# Approximate values from a learned model for possibly hypothetical materials (not first-principles results)

When N_S in Ag2BeGeSe2S2 [C2, No. 5] is calculated with ML-r2SCAN+rVV10 with HSE06 band edges (remark: further charges may be stable), the charge-state transition level (0/1-) referenced to the VBM is 0.35 eV.
We ran ML-r2SCAN with HSE06 band edges on Li_Sr in SrIn2O4 [P21/m, No. 11] (remark: further charges may be stable) and found that its charge-state transition level (0/1-) referenced to the VBM is 0.95 eV.
We ran ML-r2SCAN with HSE06 band edges on Nb_Zr in SrZr4(AsO4)6 [R-3, No. 148] (remark: further charges may be stable) and found that its charge-state transition level (0/1-) referenced to the VBM is 4.57 eV.
When C on O's site in RbSn2(PO4)3 [R-3] is calculated with ML-DD-RSH-CAM (remark: further charges may be stable), the charge-state transition level (0/1-) referenced to the VBM is 5.67 eV.